Estimates from a network trained on simulations for possibly hypothetical materials:

ML-r²SCAN+rVV10 run on Si2SeS3 in P3m1, no. 156 finished: average linear thermal expansion coefficient at 300 K = 10.2 ×10⁻⁶ K⁻¹
ML-r2SCAN run on Gd2HfO5 in Cmcm finished: average linear thermal expansion coefficient at 300 K = 4.0 ×10⁻⁶ K⁻¹
ML-r²SCAN, quasi-harmonic to first order run on NaSrHfTaO6 in Pc, no. 7 finished: r2SCAN-calculated average linear thermal expansivity at T = 300 K = 8.5 ×10⁻⁶ K⁻¹
ML-r²SCAN, quasi-harmonic to first order run on La8Ag2SnGeO2 in P2/m, no. 10 finished: r2SCAN-calculated average linear thermal expansivity at T = 300 K = 11.0 ×10⁻⁶ K⁻¹
ML-r2SCAN run on terbium disilicate in Fd-3m, no. 227 finished: average linear thermal expansion coefficient at 300 K = 7.3 ×10⁻⁶ K⁻¹
ML-r2SCAN run on yttrium sulfide (Y8S) in P-62m, no. 189 finished: average linear thermal expansion coefficient at 300 K = 10.6 ×10⁻⁶ K⁻¹
ML-r²SCAN, quasi-harmonic to first order run on Ca-Pd-Tl compound CaPd2Tl in P6_3/mmc, no. 194 finished: r2SCAN-calculated average linear thermal expansivity at T = 300 K = 19.0 ×10⁻⁶ K⁻¹
ML-r²SCAN+rVV10 run on tin monosulfide in P4/nmm, no. 129 finished: average linear thermal expansion coefficient at 300 K = 18.7 ×10⁻⁶ K⁻¹
ML-r²SCAN, quasi-harmonic to first order run on La4Y23P6Au12 in C2/m, no. 12 finished: r2SCAN-calculated average linear thermal expansivity at T = 300 K = 10.8 ×10⁻⁶ K⁻¹
ML-r²SCAN, quasi-harmonic to first order run on Ta-Ni-Al compound TaNi2Al5 in I-42m, no. 121 finished: r2SCAN-calculated average linear thermal expansivity at T = 300 K = 9.0 ×10⁻⁶ K⁻¹
ML-r²SCAN, quasi-harmonic to first order run on SmZn2CuNiBi2 in Cm, no. 8 finished: r2SCAN-calculated average linear thermal expansivity at T = 300 K = 16.7 ×10⁻⁶ K⁻¹
ML-r²SCAN, quasi-harmonic to first order run on Rh-Al compound RhAl2 in P-3m1, no. 164 finished: r2SCAN-calculated average linear thermal expansivity at T = 300 K = 9.5 ×10⁻⁶ K⁻¹
ML-r²SCAN, quasi-harmonic to first order run on MgGa2GeO6 in R-3m, no. 166 finished: r2SCAN-calculated average linear thermal expansivity at T = 300 K = 7.1 ×10⁻⁶ K⁻¹
ML-r²SCAN, quasi-harmonic to first order run on Ti-V-Ga compound Ti2VGa in P-6m2, no. 187 finished: r2SCAN-calculated average linear thermal expansivity at T = 300 K = 9.7 ×10⁻⁶ K⁻¹
ML-r²SCAN+rVV10, quasi-harmonic to first order run on nickel indium tin sulfide (Ni3InSnS2) in Immm, no. 71 finished: r2SCAN-calculated average linear thermal expansivity at T = 300 K = 15.1 ×10⁻⁶ K⁻¹
ML-r²SCAN+rVV10 run on lithium magnesium zinc arsenide (Li5MgZnAs3) in P3m1, no. 156 finished: average linear thermal expansion coefficient at 300 K = 21.8 ×10⁻⁶ K⁻¹